Neural-network predictions for materials that may not exist:

ML-DFT-r2SCAN run on ZrO4C(100) surface (space group Pnma) finished: surface energy σ = 0.56 J m⁻²
ML-DFT-r2SCAN run on Pt3U3Sb4 (space group R-3m) finished: bulk modulus K = 99 GPa
ML-r²SCAN with HSE06 band edges run on CuCN2 (space group I-42d), N antisite on the Cu site (remark: further charges may be stable) finished: trap level E_t − E_v (0/-1) = 1.62 eV
ML-r²SCAN+rVV10 run on amorphous Si0.66Ca0.34O0.9N0.506 (remark: a learned potential made the glass) finished: Young's modulus (Y) = 105 GPa
ML-r²SCAN+rVV10 with HSE06 band edges run on film of Ir(111) on β-silicon nitride-type Si3N4(10−10) finished: barrier height Φ_Bn = 3.98 eV
ML-r²SCAN with HSE06 band edges run on RbP3O8 (space group Pc), interstitial Rb (remark: further charges may be stable) finished: trap level E_t − E_v (+1/0) = 6.02 eV
ML-DFT-r2SCAN run on Zn2Ge3 (space group P-4c2), one germanium and one zinc atom with their lattice sites swapped, charge: 0 finished: formation energy of a pair of neighbouring anti-site defects = 0.89 eV
ML-r²SCAN+rVV10 with HSE06 band edges run on monolayer GeS on 1T-TaSe2 (remark: this method failed a lab check) finished: barrier height Φ_Bn = 1.81 eV